A machine-learned model estimated all of the following values to approximate the stated functional; they are not calculations or measurements. Some random noise has been added.

Surrogate HSE06 puts the binding energy of the complex (isolated defects minus complex) for neutral pair from neutral constituents for Ba on Si's site next to N on Si's site in diamond cubic Si (Fd-3m) at about 3.13 eV.
Note that the surrogate HSE06 pairing energy for neutral pair from neutral constituents (> 0 is attractive) for S on Ge's site next to interstitial Ta in diamond-cubic Ge (Fd-3m) is about 1.7 eV.
The surrogate HSE06 number for the attachment energy (one extra neutral interstitial joining a neutral cluster, positive if bound) of diamond-cubic Ge (Fd-3m) containing silver at an interstitial site attached to a single Si3V defect is about 3.86 eV.
The surrogate HSE06 result for the pair binding energy (neutral defects, energy cost of separating the pair) of S on Si's site next to interstitial O in zinc-blende SiGe (F-43m, an ordered alloy) is about 0.7 eV.
With surrogate HSE06, the neutral-interstitial binding energy for the ruthenium interstitial held at a vacancy decorated with one Mg on adjacent substitutional sites in elemental silicon-I is 3.1 eV.
Note on a cluster of three Sn and one Bi substituted next to a vacancy in silicon-I: total complex binding energy (summed formation energies of the neutral constituents minus that of the neutral cluster) with surrogate HSE06 is 3.9 eV.
Question: For the tellurium–cobalt complex (TeGe–CoGe) in diamond-cubic Ge (Fd-3m), what is the binding energy of the complex for neutral defects (isolated defects minus complex) in surrogate HSE06? Answer: 2.0 eV.
Within surrogate HSE06, the binding energy Eb (neutral pair from neutral constituents, positive if bound) for a defect pair of Li at a substitutional site and vanadium at a substitutional site in diamond cubic Si comes to about 3.2 eV.
Estimated interstitial trapping energy for the defect in germanium (Ge) made by adding an extra hafnium atom between lattice sites to a vacancy with two Si on neighbouring lattice sites (remark: all defects neutral) (surrogate HSE06): about 3.2 eV.
At the surrogate HSE06 level, the binding energy of the complex (neutral pair from neutral constituents, positive = bound) for a defect pair of a substitutional As atom and a vanadium interstitial defect in Ge is about 0.7 eV.
We consider a complex of one vacancy and four Mg on adjoining lattice sites in germanium with interstitial aluminum attached, for which the surrogate HSE06 sequential binding energy (energy with which the preformed neutral cluster holds one further neutral interstitial) is 3.52 eV.
